* monoclinic Se5Te (C2, No. 5), I_Se: ML-HSE06 (remark: further charges may be stable) acceptor ionization energy (0/-) 1.1 eV
* hexagonal AlInO3 (P6_3/mmc, No. 194), N_O: ML-r2SCAN with HSE06 band edges (remark: further charges may be stable) (+/0) thermodynamic transition level above the valence band edge 1.0 eV
* Ni5AlPb2 (I4/mmm): ML-r²SCAN Drude plasma frequency 3.6 eV
* amorphous silicon boron oxynitride (Si0.95B0.05O0.472N1.002): ML-r2SCAN+rVV10 (remark: a learned potential made the glass) gravimetric density 2.8 g/cm³
* monoclinic ScSe3Y (C2/m, No. 12), F_Se, under the most favorable growth conditions for the defect: ML-r2SCAN+rVV10 with HSE06 band edges (remark: further charges may be stable) defect formation energy E^f for a mid-gap Fermi level 0.4 eV
* monoclinic Br8La2Sn (C2/m, No. 12): ML-r2SCAN+rVV10 effective mass of a hole (m*h) 1.9 m₀
* orthorhombic MnPd3V2 (Cmmm, No. 65): ML-r²SCAN incompressibility 149 GPa
* tetragonal Ag4Cu6Ga5In5S20 (I-4, No. 82): ML-r²SCAN high-frequency dielectric constant 7.6
* monoclinic Ag4Ge7Nb3 (C2/m, No. 12): ML-r²SCAN estimated Eg 0.0 eV
* Na2Bi2Cu(BrO3)3 (Amm2): ML-r²SCAN E_f -0.8 eV atom⁻¹
* PtTe2 monolayer/Td-WTe2 interface: ML-r2SCAN+rVV10 work of separation without relaxation 0.3 J m⁻²
* triclinic Ag4O5W (010) surface (P-1, No. 2): ML-r²SCAN valence band maximum below the vacuum level 5.6 eV
* In0.1875Al0.5625Ga0.25N/Al0.25Ga0.75N on GaN(0001): ML-HSE06+SOC (remark: this method failed a lab check) barrier height for holes going from In0.1875Al0.5625Ga0.25N to Al0.25Ga0.75N 0.0 eV
* cubic hafnium disulfide (Fd-3m, No. 227), Ir_Hf: ML-HSE06 (remark: further charges may be stable) acceptor ionization energy (0/-) 0.8 eV
* R-3m Bi2Se3(0001) on top of P4_2/mnm GeO2(110): ML-r2SCAN+rVV10 with HSE06 band edges barrier height for holes going from Bi2Se3 to GeO2 3.3 eV
* InAs/In0.5625Al0.4375P on GaAs(110): ML-HSE06+SOC (remark: this method failed a lab check) barrier height for electrons going from InAs to In0.5625Al0.4375P 0.8 eV
* tetragonal BeCd4O5 (I4_1/amd, No. 141): ML-r2SCAN+U and HSE06 high-frequency dielectric constant 4.5
* Bi3Ca on a-Al2O3: ML-r²SCAN (remark: a learned potential made the glass) ideal work of separation with unrelaxed surfaces 1.2 J m⁻²
* orthorhombic NRhTi3 (Cmcm, No. 63), (Rh_Ti + Ti_Rh) defect complex, charge: 0: ML-r²SCAN ΔE for site exchange of a nearby atom pair 3.2 eV
* Cu2TiO4 (P-3m1): ML-r2SCAN+D4 rigidity modulus 27 GPa
* cubic Ba2O9W3 (I23, No. 197), migration of the O vacancy, path: the easiest: ML-r2SCAN on a learned potential's paths migration barrier 1.3 eV
* face-centered cubic magnesium, single titanium impurity atom: ML-r²SCAN heat of solution with respect to the pure elemental solute 0.8 eV
* trigonal Ag2As4Sr3Zn2 (P-3m1, No. 164): ML-r²SCAN incompressibility 57 GPa
* orthorhombic CuRu5Y6 (111) surface (Cmmm, No. 65): ML-r²SCAN E_vac − EF 3.2 eV
* Nb(110)/Ga2O3(010) (β-gallia type) interface: ML-r2SCAN+rVV10 with HSE06 band edges electron injection barrier 0.5 eV
* film of a-SiO2 on InAs: ML-r2SCAN with hybrid band edges (remark: a learned potential made the glass; this method failed a lab check) barrier height for electrons going from InAs to SiO2 5.1 eV
* monoclinic Bi2O2S3Te2 (C2/m, No. 12): ML-r2SCAN+rVV10 electron band mass 0.3 m₀
* film of a-Ga0.8Be0.2O1.4 on GaN: ML-r2SCAN with hybrid band edges (remark: a learned potential made the glass; this method failed a lab check) barrier height for electrons going from GaN to Ga0.8Be0.2O1.4 0.7 eV
* CaHf0.75Zr0.25O3–YScO3 heterointerface grown on LSAT(001): an ML model of a dielectric-dependent hybrid+SOC (remark: this method failed a lab check) barrier height for holes going from CaZr0.25Hf0.75O3 to YScO3 -0.5 eV
* film of a-B0.6Hf0.4O1.7 on 4H-SiC: ML-r2SCAN with hybrid band edges (remark: a learned potential made the glass; this method failed a lab check) barrier height for electrons going from 4H-SiC to B0.6Hf0.4O1.7 1.8 eV
* triclinic BGaSe4Te2 (P-1, No. 2): ML-r2SCAN, without spin-orbit coupling, over all directions electron band mass 0.5 m₀
* hexagonal AlGa3O6 (P6_3/mcm, No. 193), neutral V_Ga, Ga-rich chemical potentials: ML-r²SCAN E_form 9.1 eV